These notes report only estimates from a machine-learned model of what the named methods would give, not calculations or measurements. Some random noise has been added.

We report the ML-estimated hybrid DFT (HSE06) binding energy (positive if they attract) (between neutral defects) for a Sb–Cl defect pair (Sb_Te–Cl_Te) in zinc-blende cadmium telluride (F-43m) as about 1.52 eV.
The ML-estimated r2SCAN+rVV10 data give the relaxed work of adhesion for the thallium(0001)/titanium carbide (001) (rock salt structure) junction incorporating 4.7e14 B atoms per square centimetre (remark: this method has passed no lab check, and failed one on pairs that react) as 1.4 J/m².
ML-estimated DFT (r2SCAN) puts the minimum segregation energy (interface minus semiconductor interior, at the most favourable site) for substitutional Be on the Si site at the plane of contact between Zr5Ge3 and silicon(110) (remark: an idealized interface) at -1.8 eV.
The ML-estimated DFT (r2SCAN) number for the relaxed work of separation (impurity left on the energetically preferred surface) of tin(100) on niobium nitride (001) (rock salt structure) with an amount of N equivalent to 1.20 ML between them (remark: not checked against measurements) is 0.1 J/m².
In the case of nickel(111) on N-ended ditantalum nitride (11-21) (ε-Fe2N structure) with 1.2e15 Al atoms per square centimetre between them (remark: not checked against measurements), the interfacial work of separation (both surfaces relaxed, impurity retained by the one that binds it more strongly) from ML-estimated DFT (r2SCAN) is 2.20 J/m².
Estimated E_b (neutral defects, positive means attraction) for the Cu_{Sc}–Re_{Sc} pair in cubic Sc2O3 (ML-estimated hybrid DFT (HSE06)): 1.6 eV.
This section concerns niobium carbide (001) (rock salt structure) covered first with 8.2 atoms of O per square nanometre and then with tin(100) (remark: this method has passed no lab check, and failed one on pairs that react), whose film-substrate work of separation (including relaxation, with the impurity remaining on the surface where it is more stable) in ML-estimated r2SCAN+rVV10 is 1.0 J/m².
Evaluating the pairing energy (positive = bound) for neutral pair from neutral constituents for the (O_i + W_i) complex in CdTe with ML-estimated hybrid DFT (HSE06) gives 4.1 eV.
Our ML-estimated hybrid DFT (HSE06) estimate of the binding energy (positive if they attract) (between neutral defects) for Te on Ge's site next to interstitial Ta in diamond-cubic Ge (Fd-3m) is 0.9 eV.
Using ML-estimated DFT (r2SCAN), we find that the relaxed work of separation (cost per unit area of detaching the film, with the impurity on the more favourable face) for cobalt(0001)/barium oxide (001) (rock salt structure) with a sheet density of 1.2e15 B atoms per cm² between film and substrate (remark: not checked against measurements) is 2.67 J/m².
For phosphorus on the zirconium site complexed with sulfur on the oxygen site in baddeleyite (zirconium oxide), the ML-estimated hybrid DFT (HSE06) pair binding energy (positive = bound) for neutral pair from neutral constituents is about 0.72 eV.
Next is the Ag interstitial sitting between the titanium nitride film and the germanium(100) surface (remark: an idealized interface), where ML-estimated DFT (r2SCAN) puts the interfacial dopant segregation energy at about -2.1 eV.
Next is the zinc(0001)-on-W-ended tungsten carbide (0001) (tungsten carbide structure) interface carrying B at 2/3 monolayer coverage (remark: not checked against measurements), where ML-estimated DFT (r2SCAN) puts the relaxed work of separation (cost per unit area of detaching the film, with the impurity on the more favourable face) at 1.12 J/m².
Entry for the C-on-Mo substitution immediately neighbouring the N adatom in 1L molybdenum disulfide: ML-estimated hybrid DFT (HSE06) binding energy (separated minus paired, all defects neutral) = 2.3 eV.
The value we adopt for the ML-estimated DFT (r2SCAN) minimum segregation energy (interface minus semiconductor interior, at the most favourable site) of scandium (hcp) on silicon(100) with an interstitial Mo atom at the interface (remark: an idealized interface) is about -2.1 eV.
